Estimates, from a fitted model

# ML-estimated optical refractive index; ML-estimated Young modulus [gigapascals]; ML-estimated thermal conductivity [W/mK]
AgLu0.995Ho0.005F4: 1.6, 74, 1.44
BaRbRu0.6As4Fe3.4: 3.7, 84, 2.14
Fe2W3O12: 2.0, 82, 3.64
AuBaClSe: 2.3, 35.9, 0.67
CCuF2O3Sr: 1.7, 93, 2.31
FeHLiO5V: 2.1, 101, 3.20
PdSe13Ti3Zr3: 3.4, 57, 1.61
GaH3: 1.8, 19.5, 6.0
Be3F19GeK9: 1.4, 38.5, 1.21
Sr0.175Cd0.273Sn0.0276Pb0.5244F2: 1.7, 62, 0.67
P3RhS9: 2.5, 31.5, 4.63
ErNbO6Ru: 2.5, 181, 2.39
Sr2PF9: 1.4, 54, 1.45
Cs0.03H4N0.97O3V: 1.8, 35.5, 1.78
Fe2O5Zn2: 2.3, 176, 7.6
Sr4Ti0.7Pt2.3O10: 2.3, 135, 1.84